Estimated by a model fitted to DFT

With ML-r2SCAN+rVV10, we obtain for rhombohedral NaLuS₂(0001) deposited on tetragonal Cu₂ZnGeSe₄(101) an ideal work of separation (W_sep) of 0.43 J m-2. Calculations on tetragonal AgYTe₂(001) deposited on pyrochlore Ca₂Ta₂O₇(110) with ML-r2SCAN+rVV10 yield an ideal work of separation (W_sep) of 0.58 J m-2. With ML-r2SCAN+rVV10, we obtain for antifluorite Rh₂P(110) deposited on cubic LaZn(110) an ideal work of separation (W_sep) of 3.22 J m-2. Calculations on La(001)/La₂SiO₅(1̄01) with ML-r2SCAN+rVV10 (remark: this method failed a lab check: a work of adhesion's change between two substrates) yield a separation work of 1.08 J m-2.